None of the values below was calculated or measured; each is a machine-learned estimate of what the named method would yield. Some random noise has been added.

For the complex formed when a single N interstitial joins a cluster of three In substituted next to a vacancy in diamond-cubic Ge, the interstitial binding energy (relative to the existing neutral cluster and a distant neutral interstitial, positive if bound) expected from surrogate HSE06 hybrid DFT is 3.77 eV.
For the binding energy (isolated defects minus complex) for neutral pair from neutral constituents for Re on Si's site next to Ta on Ge's site in zinc-blende SiGe (F-43m, an ordered alloy), the surrogate HSE06 hybrid DFT value is about 2.34 eV.
Property: interfacial work of separation (both surfaces relaxed, impurity retained by the one that binds it more strongly); system: an overlayer of Ru(0001) on PbO(001) with a sheet density of 2.1e14 C atoms per cm² at the buried interface (remark: not checked against measurements); surrogate r2SCAN meta-GGA value: about 0.51 J m-2.
For the binding energy of the complex (positive means attraction) for neutral defects for Cu on Ge's site next to interstitial Zn in zinc-blende SiGe (F-43m, an ordered alloy), the surrogate HSE06 hybrid DFT value is 2.25 eV.
Property: pairing energy (> 0 is attractive) for neutral pair from neutral constituents; system: the Cr–Pt complex (Cr_{i}–Pt_{i}) in β-silicon nitride; surrogate HSE06 hybrid DFT value: 2.15 eV.
Evaluating the interface segregation energy (lowest-energy interface site minus semiconductor bulk site) for Zn substituting for Si at the interface of Si(110) with an overlayer of ScGa3 (remark: an idealized interface) with surrogate r2SCAN meta-GGA gives about -2.17 eV.
Within the surrogate r2SCAN meta-GGA approximation, the segregation energy per dopant atom for substitutional Te located at the SiGe(110)/SrSi boundary (remark: an idealized interface) takes the value about -2.4 eV.
Using surrogate r2SCAN meta-GGA, we find that the work of separation for an interface holding B at a coverage of 0.86 ML between Ag(001) and Si-terminated V3Si(111) (remark: not checked against measurements) is 1.8 J m-2.
The work of separation that surrogate r2SCAN meta-GGA assigns to a film of Cd(0001) on β-gallia-type Al2O3(100) with N at a dose of 6.1e14 cm^-2 at the interface (remark: not checked against measurements) is about 0.3 J m-2.
